Approximate values from a learned model for materials that may not exist (not simulated directly):

La16Bi16O47S (P1) by ML-r2SCAN => predicted VBM–CBM gap 2.6 eV
Bi₃Te₄ bilayer by ML-r2SCAN+rVV10 (remark: this method failed a lab check) => separation work 0.33 J/m2
Ag₂Ga₂Se₃S (C2), H at an interstitial site by an ML model of the study of a defect (r2SCAN, against HSE06's band edges) (remark: further charges may be stable) => defect formation energy at mid-gap under the most favorable growth conditions 1.4 eV
ZrRh₃/Si(110) by ML-r2SCAN with HSE06 band edges (remark: this method failed a lab check) => n-type SBH 0.6 eV
Ti₇Mn₂Si₂O₁₇ (R3̄) by ML-r2SCAN => predicted VBM–CBM gap 0.1 eV
In₀.₅Ga₀.₅As₀.₀₆₂₅Sb₀.₉₃₇₅/Al₀.₉₃₇₅In₀.₀₆₂₅As heterojunction on InAs(001) by ML-HSE06 + SOC (remark: this method failed a lab check) => valence band offset ΔEv (positive if lower in In₀.₀₆₂₅Al₀.₉₃₇₅As) 1.0 eV
Li2Sc7SnSb8 (P4/mmm) by ML-r2SCAN, from the Fermi surface => average plasma frequency 3.0 eV
TaV₂/AlGaAs₂(110) by ML-r2SCAN => interfacial energy γ 0.5 J/m2